Machine-learning estimates, not calculations

zinc-blende GaP, complex of substitutional Ta on the Ga sublattice and interstitial Cr
functional: estimated HSE06
pair binding energy at total charge +1: 0.75 eV

bulk 2H-WS2, Sn-on-W substitution next to the N-on-S substitution
functional: ML-HSE06
charge-neutral pair binding energy: 0.13 eV

wurtzite ZnO (P63mc), N_i defect in the first coordination shell of the Ca_Zn substitutional defect
functional: ML-predicted HSE06
binding energy (positive if they attract) (Ca_Zn(0) + N_i(+2) → Ca_Zn–N_i(+2)): 0.28 eV

zinc-blende AlAs (F-43m), first-neighbour pair formed by a single Li interstitial and the Be_i defect
functional: ML-predicted HSE06
binding energy in the neutral charge state: 0.34 eV

bixbyite In2O3 (Ia-3), Y replacing an In atom beside a B atom occupying an In site
functional: ML-predicted HSE06
charge-neutral pair binding energy: 0.25 eV

hexagonal La2O3, Lu at a site normally held by La paired with one Re atom in place of a host La atom at nearest-neighbour distance
functional: surrogate HSE06
binding energy (positive if they attract) (Lu_La(0) + Re_La(-1) → Lu_La–Re_La(-1)): 0.15 eV

zinc-blende BAs, Be-on-B substitution and Cl at a site normally held by As side by side
functional: ML-estimated HSE06
pair binding energy at total charge -1: 0.97 eV

hexagonal GaN, C-on-Ga substitution with the Ca_Ga substitutional defect as its nearest neighbour
functional: ML-predicted HSE06
binding energy (positive if they attract) (C_Ga(+1) + Ca_Ga(0) → C_Ga–Ca_Ga(+1)): 1.52 eV